Estimated by a model fitted to DFT

1. BaCO₃ (100) [Pnma] with a CdCN₂ (01-12) [R-3m] overlayer: ML-estimated r²SCAN+rVV10 W_sep 0.58 J m-2
2. Fm-3m CoSi2(110) on Immm K2PtS2(001): ML-estimated r²SCAN+rVV10 (remark: this method failed a lab check: work of separation) W_sep 0.51 J m-2
3. Ba₃In₂O₆ (001) [I4/mmm] with a LiRhO₂ (10-14) [R-3m] overlayer: ML-estimated r²SCAN+rVV10 W_sep 1.16 J m-2
4. Sb₂Te₃ (0001) [R-3m] with a CsH (100) [Fm-3m] overlayer: ML-estimated r²SCAN+rVV10 W_sep 0.26 J m-2